Estimated by a model fitted to DFT

3C-SiC, substitutional O on the C sublattice diffusing with a C vacancy [0] | surrogate HSE06 | migration barrier 4.02 eV
β-Ga2O3, nearest-neighbour configuration of W at a site normally held by Ga and Zr at a site normally held by Ga | ML-HSE06 | binding energy (positive if they attract) (between neutral defects) 0.08 eV
GaN [P63mc], interstitial Zn [0], wurtzite | ML-r2SCAN | migration barrier 0.71 eV
HfSiO4 [I41/amd], V_Hf vacancy beside the Hf vacancy | estimated HSE06 (remark: shallow levels aren't counted) | (-4/-8) level measured from the valence band maximum 2.96 eV
monoclinic HfO2 [P21/c], N on O's site next to Ni on Hf's site | surrogate HSE06 (remark: shallow levels aren't counted) | ε(+2/+1) referenced to the valence band edge 1.73 eV
zinc-blende GaP [F-43m], Cl on P's site next to F on P's site | ML-estimated HSE06 | binding energy for Cl_P(0) + F_P(-1) → Cl_P–F_P(-1) 1.23 eV
BN [F-43m], F substituting for N next to a Ga_N substitution | ML-estimated HSE06 (remark: shallow levels aren't counted) | transition level for 0/-1 relative to the VBM 4.56 eV
anatase TiO2, Be interstitial paired with Na occupying one Ti site at nearest-neighbour distance | ML-estimated HSE06 (remark: shallow levels aren't counted) | (+2/+1) level measured from the valence band maximum 0.95 eV
θ-Al2O3 [C2/m], Be on Al's site next to Y on Al's site | surrogate HSE06 | binding energy (positive if they attract) (Be_Al(0) + Y_Al(0) → Be_Al–Y_Al(0)) 0.4 eV
InGaZnO4 [P2/m], nearest-neighbor pair of a Be atom occupying a Zn site and B in place of one Zn atom, an ordered alloy | ML-predicted HSE06 (remark: shallow levels aren't counted) | E(+2/+1) − E_VBM 0.21 eV
HfZrO4 [Pc], substitutional Ti on the Zr site and W substituting for Zr on neighbouring sites, an ordered alloy | ML-estimated HSE06 | neutral-state association energy 0.11 eV
bixbyite In2O3, nearest-neighbour configuration of one P atom in place of a host O atom and Hf on the In sublattice | estimated HSE06 (remark: shallow levels aren't counted) | ε(+6/+4) above the valence band maximum 1.17 eV
zircon (ZrSiO4), single Li atom replacing Zr next to a single B atom replacing Zr | ML-HSE06 | neutral complex dissociation energy 1.38 eV
rock-salt TiC, Br_C–V_C complex | ML-estimated r2SCAN | migration barrier 4.01 eV
TaC [Fm-3m], Pt migration by the vacancy mechanism, rock-salt, on C's site, paired with a vacancy of C | ML-estimated r2SCAN | migration barrier 5.66 eV
zincite (ZnO), 1NN complex of substitutional Al on the Zn site with an extra C atom between lattice sites | ML-HSE06 | binding energy (positive if they attract) (between neutral defects) 0.07 eV
La2O3, Ta interstitial carrying total charge 0, hexagonal | ML-r2SCAN | hopping barrier for long-range diffusion 1.25 eV
zinc-blende ZnSe [F-43m], vacant Zn site paired with W substituting for Zn at nearest-neighbour distance | ML-predicted HSE06 | binding energy (positive if they attract) (W_Zn(+2) + v_Zn(-1) → W_Zn–v_Zn(+1)) 0.93 eV
diamond cubic Si, complex of an extra Na atom between lattice sites and an interstitial Na atom at nearest-neighbour separation | ML-predicted HSE06 | binding energy (positive if they attract) (between neutral defects) -0.03 eV
LiTaO3 [R3c], Ge(i) in the 0 charge state, rhombohedral | ML-estimated HSE06 | kinetic barrier to long-range diffusion 0.85 eV
ZnTe [F-43m], interstitial Cr atom [+1], zinc-blende | ML-estimated r2SCAN | migration barrier 0.57 eV
diamond-cubic Ge [Fd-3m], nearest-neighbour pair of a single S atom replacing Ge and Mn on the Ge sublattice | surrogate HSE06 (remark: shallow levels aren't counted) | distance of the +1/0 level below the conduction band 0.19 eV
rhombohedral LaAlO3 [R-3c], P-on-La substitution in the first coordination shell of a single H interstitial | surrogate HSE06 (remark: shallow levels aren't counted) | +1/-1 ionization level above the VBM 3.77 eV
alpha-quartz GeO2 [P3121], nearest-neighbor pair of a Li atom at an interstitial site and Si in place of one Ge atom | estimated HSE06 (remark: shallow levels aren't counted) | thermodynamic charge transition level (+1/-1) from the valence band 4.84 eV